Rough figures, taken from calculations and perturbed at random.

With approximate HSE06 hybrid DFT, the dopant segregation energy (interface minus Si bulk) for an interstitial H atom at the GaP-on-Si(001) interface (1.69×10¹⁴ atoms/cm²) is about -0.08 eV.
The approximate r2SCAN meta-GGA value of the metastable charge-state transition level (0/-) referenced to the VBM for the Si-Al pair (Si<sub>Y</sub>–Al<sub>Y</sub>) in cubic Y<sub>2</sub>O<sub>3</sub> is 4.1 eV.
Turning to largely disordered BaZr on amorphous HfO2 with 4.5 O/nm² between them (remark: a learned potential made the glass), the approximate r2SCAN meta-GGA work of adhesion W<sub>ad</sub> for rigid separation amounts to about 2.94 J/m2.
Applied to diffusion of Be-site Cu via Be vacancies in wurtzite BeO (q=-2, unpaired electrons: 1), approximate HSE06 hybrid DFT gives the energy at the top of the highest solute-atom jump as about 0.44 eV.
For MgGeAs<sub>2</sub> (001) grown on PbZrO<sub>3</sub> (001), approximate r2SCAN+rVV10 with HSE06 band edges gives the valence-band edge of MgGeAs<sub>2</sub> above that of PbZrO<sub>3</sub> as 1.0 eV.
What does approximate r2SCAN+rVV10 with HSE06 band edges give for the valence-band edge of WSi<sub>2</sub>N<sub>4</sub> above that of WS<sub>2</sub> of the WS<sub>2</sub>/WSi<sub>2</sub>N<sub>4</sub> vdW heterojunction (remark: this method failed a lab check: barrier for holes)? about 0.30 eV.
Entry for the vacancy-N pair (Va<sub>La</sub>–N<sub>O</sub>) in hexagonal La<sub>2</sub>O<sub>3</sub> (remark: the host may rearrange around N_O–v_La(0); the host may rearrange around v_La(0)): approximate HSE06 hybrid DFT pairing energy (energy released on pairing) for neutral defects = 4.21 eV.
The approximate HSE06 hybrid DFT result for the E<sub>mig</sub> for 3D diffusion of Cl<sub>i</sub> diffusion in rhombohedral LiTaO<sub>3</sub> (q=-1) (remark: In r2SCAN another form that isn't compact lies up to 0.3 eV below the one that the barrier counts from) is about 0.84 eV.
What does approximate HSE06 hybrid DFT give for the metastable charge-state transition level (3+/2+) referenced to the VBM of a vacancy of O next to a vacancy of O in alpha-quartz GeO2 (P3121) (remark: v_O–v_O(+2) may not be converged)? about 1.85 eV.
The approximate r2SCAN+rVV10 with HSE06 band edges result for the conduction-band edge of CdAs<sub>2</sub> above that of AgLaOS of CdAs<sub>2</sub> (100) grown on AgLaOS (001) is -1.01 eV.
For the conduction-band edge of KNbO<sub>3</sub> above that of YInO<sub>3</sub> of the YInO<sub>3</sub>–KNbO<sub>3</sub> heterointerface on KNbO<sub>3</sub>(001) (remark: this method failed a lab check: barrier for electrons), approximate dielectric-dependent hybrid with spin–orbit coupling yields -1.9 eV.
Estimated work of adhesion W<sub>ad</sub> for rigid separation for a film of crystalline Ti<sub>3</sub>ScN<sub>4</sub> on HfSiO<sub>4</sub> (remark: a learned potential made the glass) (approximate r2SCAN meta-GGA): 1.42 J/m2.
